Machine-learning estimates, not calculations

Nb4N5(001) (I4/m)/Ca3PN(100) (Pm-3m) stack / ML-estimated r2SCAN+rVV10 (remark: this method failed a lab check: work of separation) / work of interfacial separation 1.96 J m-2